About these data: all values are estimated by a machine-learned model of the named method and are neither calculated nor measured. Some random noise has been added.

Evaluating the pairing energy (neutral pair from neutral constituents, positive means attraction) for Co on Si's site next to F on Si's site in diamond cubic Si (Fd-3m) with ML-estimated HSE gives 2.4 eV.
This section concerns the Li_{Si}–Co_{Ge} center in zinc-blende SiGe (an ordered alloy), whose binding energy (positive if they attract) (between neutral defects) in ML-estimated HSE is 1.1 eV.
The ML-estimated HSE trap binding energy (last interstitial only, all species neutral, positive if trapped) for a single Pd interstitial added to the dopant-decorated vacancy P2V in diamond-cubic Ge (Fd-3m) is 3.70 eV.
Going by ML-estimated HSE, the binding energy (positive if they attract) (between neutral defects) for La on Ge's site next to interstitial C in zinc-blende SiGe (F-43m, an ordered alloy) should be 2.06 eV.
Entry for the vacancy-dopant cluster S3CV in α-Ge: ML-estimated HSE total association energy (energy released when the vacancy and all dopants come together, all species neutral) = about 6.9 eV.
Density functional theory with ML-estimated HSE puts the full dissociation energy (cost of separating the cluster into a vacancy and individual dopants, all neutral) for a vacancy with two Sn on neighbouring lattice sites in diamond-cubic germanium (#227) at 1.01 eV.
[ML-estimated HSE] The E<sub>b</sub> (positive = bound) for neutral pair from neutral constituents for boron replacing silicon neighboring interstitial gold in zinc-blende Si<sub>0.5</sub>Ge<sub>0.5</sub> (F-43m, no. 216, ordered alloy phase) is about 0.79 eV.
